Estimates, from a fitted model

For each compound: ML-estimated band gap [electronvolts]; ML-estimated θ_D [kelvins]
KCuSnTe3 (potassium copper tin telluride): 0.56 156
La3TeO7: 3.99 396
Ti0.95Ge0.05O2: 3.25 700
Cs4BaO3 (cesium barium oxide): 2.32 127
LaSrOSe: 1.95 251
C2HO2 [P2_1]: 3.62 306
SrCdGeSe4: 2.45 203
KInI4O12: 4.17 217
Pr0.7Gd0.3O2 (praseodymium gadolinium oxide): 3.81 395
ordered AlAs0.8P0.2: 2.14 405
CrPW2O8: 1.72 449
Rb2TeF6: 5.00 190
Ir0.5Ca0.5Te2: 0.50 181
Be2.61Ca0.39N2: 3.84 962
SrSnS3 (strontium tin sulfide) [Pnma]: 1.65 290
Mg0.01Cd0.99Se (magnesium cadmium selenide): 1.80 181
Cu3Pd0.0198Ir0.0002N (copper palladium iridium nitride): 1.27 321
Ag4Ba2GaIn9Se19: 1.46 187
MgSe0.07S0.93O5H2: 7.35 508
BeAg2GeTe4: 0.95 187
Re3S7Br0.8Cl6.2: 1.50 172
LiCSe2O6: 5.15 294
CsScSiSe4 [P212121]: 2.11 177
Eu0.85Nd0.15O (europium neodymium oxide): 0.92 342